Machine-learning estimates, not calculations

[ML-predicted r²SCAN+rVV10] cubic PbTiO3(100) on Al5C3N(0001): W_sep = 1.87 J/m2
[ML-predicted r²SCAN+rVV10] CrB4(001) on ZrTe(10-11): W_sep = 3.02 J/m2
[ML-predicted r²SCAN+rVV10] P31c Si3N4(10-10) on R-3 ZnSnF6(01-12): W_sep = 1.29 J/m2
[ML-predicted r²SCAN+rVV10] P4/mmm MnIr(110) on Cmcm Zr3AlN(001): W_sep = 3.91 J/m2
[ML-predicted r²SCAN+rVV10] CuAl2(101) on Ni2Ge(100): W_sep = 2.81 J/m2
[ML-predicted r²SCAN+rVV10] Fm-3m Pb(100) on P-421m AgYTe2(001) (remark: this method failed a lab check: work of separation): W_sep = 0.46 J/m2
[ML-predicted r²SCAN+rVV10] Cu2SnTe3(010) on W2B(211): W_sep = 2.22 J/m2
[ML-predicted r²SCAN+rVV10] CuAu(101) on cubic CsPbBr3(100) (remark: this method failed a lab check: work of separation): W_sep = 0.71 J/m2
[ML-predicted r²SCAN+rVV10] P42/mnm SnO2(110) on I-42d AgGaTe2(101): W_sep = 0.99 J/m2
[ML-predicted r²SCAN+rVV10] Nb2B3(010) on Mg(0001): W_sep = 2.67 J/m2
[ML-predicted r²SCAN+rVV10] Sr2Si(001) on Sm2O2S(01-11): W_sep = 0.82 J/m2
[ML-predicted r²SCAN+rVV10] CuSe2(010) on BeSiN2(010) (remark: this method failed a lab check: work of separation): W_sep = 0.83 J/m2
[ML-predicted r²SCAN+rVV10] P6/mmm SrAg5(10-10) on C2/m Nb2Se(100): W_sep = 1.39 J/m2
[ML-predicted r²SCAN+rVV10] Ti3Al(10-10) on MgF2(101) (remark: this method failed a lab check: work of separation): W_sep = 1.66 J/m2
[ML-predicted r²SCAN+rVV10] R-3m RbHoS2(10-11) on Fm-3m Mg2Si(111): W_sep = 0.51 J/m2
[ML-predicted r²SCAN+rVV10] Nb4O5(100) on Ba3P14(010) (remark: this method failed a lab check: work of separation): W_sep = 1.77 J/m2
[ML-predicted r²SCAN+rVV10] P63/mmc MnBi(10-10) on P-3m1 SrMg2N2(10-11) (remark: this method failed a lab check: work of separation): W_sep = 0.74 J/m2
[ML-predicted r²SCAN+rVV10] R-3c Zr3O(11-23) on P63/mmc Pm(0001): W_sep = 2.67 J/m2
[ML-predicted r²SCAN+rVV10] P6/mmm YB2(10-10) on P-3m1 MgBr2(0001) (remark: this method failed a lab check: work of separation): W_sep = 0.5 J/m2
[ML-predicted r²SCAN+rVV10] bcc W(111) on TiW(111) [bcc (111)]: W_sep = 7.99 J/m2
[ML-predicted r²SCAN+rVV10] MgPd(100) on CaPtO3(010) (remark: this method failed a lab check: work of separation): W_sep = 4.31 J/m2
[ML-predicted r²SCAN+rVV10] Au(110) on Na(110): W_sep = 1.86 J/m2
[ML-predicted r²SCAN+rVV10] BaCeO3(001) on CuGaO2(01-12): W_sep = 1.41 J/m2
[ML-predicted r²SCAN+rVV10] R-3m PtCoO2(0001) on P-6m2 WN(10-10): W_sep = 3.93 J/m2